A fitted model's guesses for materials that may not exist (not first-principles results):

According to ML-r2SCAN+rVV10 with HSE06 band edges, the Ni2Ge (101) [Pnma]/CaSnO3 (0001) [R-3] interface (remark: this method failed a lab check) has an electron barrier of 1.2 eV.
According to ML-r2SCAN+rVV10 with HSE06 band edges, the PtSi (101) [Pnma]/CdTe (110) [F-43m] interface (remark: this method failed a lab check) has an electron barrier of 0.3 eV.